A fitted model's guesses (not simulated directly):

Crystal  Space group  Case  Theory  Remark  Result
V2PaCsO8  P-3m1, trigonal  -  ML-DFT (r2SCAN)  -  average electron effective mass 2.1 m_e
TiNbC  C2/m, monoclinic  (201) slab  ML-DFT (r2SCAN)  -  electron work function 4.0 eV
Ti (0001)–1L-BiOCl interface  -  -  ML-r²SCAN+rVV10 with HSE06 band edges  this method failed a lab check  Ec − EF at the interface 0.7 eV
CoGa3/Ge (111) metal-semiconductor junction  -  -  ML-r²SCAN with HSE06 band edges  this method failed a lab check  Ec − EF at the interface 0.6 eV
NbAlO4  Pbcn, orthorhombic  N replacing O, in the growth that favours it most  ML-r²SCAN with HSE06 band edges  further charges may be stable  formation energy (EF = Eg/2) 2.4 eV
Si–B–O–N glass (29 at.% Si, 10.7 at.% B, 32.5 at.% O and 27.7 at.% N)  -  -  ML-r²SCAN with HSE06's shift  a learned potential made the glass; this method failed a lab check  predicted Eg (Tauc) 5.1 eV
AlSc2C MAX phase  -  Al hopping between interstitial positions, path: the easiest  ML-r²SCAN on a learned potential's paths  -  migration energy ΔEm 0.5 eV
GdSi2 on N-terminated diamond(110)  -  -  ML-r²SCAN with HSE06 band edges  this method failed a lab check; 4f levels left out  Ec − EF at the interface 2.6 eV